Estimated by a model fitted to DFT

{"formula": "beta-Ga2O3", "sg": "No. 12", "case": "fluorine interstitial defect complexed with oxygen-site tellurium (F_{i}–Te_{O})", "xc": "ML-HSE06", "binding energy (positive if they attract) (between neutral defects) [eV]": 1.23}
{"formula": "4H-SiC", "sg": "No. 186", "case": "silicon-site magnesium complexed with carbon-site gold (Mg_{Si}–Au_{C})", "xc": "ML-estimated HSE06", "binding energy (positive if they attract) (Au_C(0) + Mg_Si(-1) → Au_C–Mg_Si(-1)) [eV]": 2.14}
{"formula": "diamond cubic Si", "sg": "No. 227", "case": "manganese interstitial defect complexed with tin on a lattice site (Mn_{i}–Sn_{Si})", "xc": "estimated HSE06", "binding energy (positive if they attract) (Sn_Si(0) + Mn_i(+1) → Sn_Si–Mn_i(+1)) [eV]": 0.17}
{"formula": "Si2N2O", "sg": "Cmc21", "case": "Mn on Si's site next to a vacancy of Si", "xc": "surrogate HSE06", "binding energy (positive if they attract) (Mn_Si(-1) + v_Si(0) → Mn_Si–v_Si(-1)) [eV]": 1.54}